Surrogate-model predictions

| Compound | Symmetry | Case | Method | Remark | Result |
|---|---|---|---|---|---|
| bixbyite In2O3 | Ia-3, #206 | N_O–Y_In complex | ML-predicted HSE06 | - | binding energy (positive if they attract) (N_O(+2) + Y_In(0) → N_O–Y_In(+2)) 0.11 eV |
| HfO2 | Pca2_1, #29 | As_O–V_Hf complex | surrogate HSE06 | - | binding energy (positive if they attract) (Fermi level at the host's own trapped hole's level) 5.42 eV |
| diamond cubic Si | Fd-3m | P on Si's site next to interstitial Li | surrogate HSE06 | shallow levels aren't counted | transition level above valence band (+2/0) 0.87 eV |
| rutile GeO2 | P42/mnm | C on Ge's site next to interstitial Cu | ML-HSE06 | - | binding energy (positive if they attract) (C_Ge(0) + Cu_i(0) + e⁻ → C_Ge–Cu_i(-1)) 1.93 eV |
| rock salt MgO | - | Be_Mg–Cl_i complex | surrogate HSE06 | - | binding energy (positive if they attract) (Fermi level at mid-gap) 1.27 eV |
| monoclinic ZrO2 | P2_1/c, #14 | Cu_Zr–Re_Zr complex | ML-estimated HSE06 | - | binding energy (positive if they attract) (Cu_Zr(-1) + Re_Zr(+3) → Cu_Zr–Re_Zr(+2)) 0.99 eV |
| h-BN | P6_3/mmc, #194 | Nb_B–Sr_B complex | surrogate HSE06 | - | binding energy (positive if they attract) (Nb_B(0) + Sr_B(-1) → Nb_B–Sr_B(-1)) 1.12 eV |
| zinc blende InP | - | Ga_P–O_i complex | ML-estimated HSE06 | shallow levels aren't counted | transition level above valence band (0/-1) 0.94 eV |
| cubic Sc2O3 | Ia-3, #206 | B_Sc–H_i complex | estimated HSE06 | - | binding energy (positive if they attract) (B_Sc(0) + H_i(+1) → B_Sc–H_i(+1)) 1.11 eV |
| A-type La2O3 | - | C_i–C_i complex | ML-estimated HSE06 | shallow levels aren't counted | transition level above valence band (-2/-4) 4.38 eV |
| HfZrO4 | Pc, #7 | Be_Zr–Y_Hf complex, an ordered alloy | estimated HSE06 | - | binding energy (positive if they attract) (Be_Zr(+1) + Y_Hf(-1) → Be_Zr–Y_Hf(0)) 1.17 eV |
| diamond-cubic C | - | vacancy-mediated palladium diffusion on the carbon sublattice, 1- charge state | ML-estimated HSE06 | - | migration barrier 7.25 eV |